Approximate values: calculated results with some random noise added.

Using approximate DFT (r2SCAN), we find that the segregation energy (from the interior of Si0.75Ge0.25) for Mg in place of Ge or Si at the interface of Si on Si0.75Ge0.25(001) (1.66×10¹⁴ per cm²) (remark: the alloy is an ordered stand-in) is about -0.07 eV.
With approximate DFT (r2SCAN), the segregation energy (from the interior of Si) for an interstitial chlorine impurity at the film-substrate interface of Si₀.₅Ge₀.₅ on Si(111) (0.65 x 10^14 cm^-2) (remark: the alloy is an ordered stand-in) is -0.30 eV.
The value we adopt for the approximate DFT (r2SCAN) segregation energy (from the interior of Si0.75Ge0.25) of a substitutional As impurity (Ge or Si site) at the Si₀.₇₅Ge₀.₂₅-on-Si(110) interface (0.6 x 10^14 cm^-2) (remark: the alloy is an ordered stand-in) is 0.04 eV.
In the approximate DFT (r2SCAN) description of Zn in place of Ge or Si at the interface of Si0.5Ge0.5 on Si(111) (1.95×10¹⁴ per cm²) (remark: the alloy is an ordered stand-in), the segregation energy (from the interior of Si0.5Ge0.5) is 0.0 eV.
Method: approximate DFT (r2SCAN); property: segregation energy (from the interior of Si); structure: S in place of Si at the interface of GaP on Si(001) (1.69×10¹⁴ per cm²); value: -0.2 eV.
With exchange and correlation described by approximate hybrid DFT (HSE06), the segregation energy (from the interior of InP) for Sb in place of As or P at the interface of In0.5Ga0.5As on InP(001) (1.43×10¹⁴ per cm²) is -0.03 eV.
If you need the segregation energy (from the interior of Ge) for an interfacial Se_Ge or Se_Si defect in the Ge/Si(110) heterostructure (1.59 x 10^14 cm^-2), approximate DFT (r2SCAN) gives about 0.05 eV.
Property: segregation energy (from the interior of Si0.25Ge0.75); system: the Ge/Si₀.₂₅Ge₀.₇₅(001) heterojunction with Br incorporated interstitially at the interface (0.79 x 10^14 cm^-2) (remark: the alloy is an ordered stand-in); approximate DFT (r2SCAN) value: about -0.05 eV.
Modelling a substitutional N impurity (Ge or Si site) at the Si₀.₅Ge₀.₅-on-Si(111) interface (1.95 x 10^14 cm^-2) (remark: another sort of site lies lower; the alloy is an ordered stand-in) with approximate hybrid DFT (HSE06), one finds that the segregation energy (from the interior of Si) is -0.19 eV.
If approximate DFT (r2SCAN) is used for an interfacial Zn_Ge or Zn_Si defect in the Ge/Si(111) heterostructure (1.95 x 10^14 cm^-2), the resulting segregation energy (from the interior of Si) is -0.81 eV.
At the approximate hybrid DFT (HSE06) level, the segregation energy (from the interior of Ge) for Tl_Ge at the GaAs/Ge(001) heterointerface (1.55 x 10^14 cm^-2) is -0.56 eV.
Evaluating the segregation energy (from the interior of Si0.75Ge0.25) for an interstitial fluorine impurity at the film-substrate interface of Si₀.₇₅Ge₀.₂₅ on Si(001) (0.84 x 10^14 cm^-2) (remark: the alloy is an ordered stand-in) with approximate DFT (r2SCAN) gives 0.0 eV.
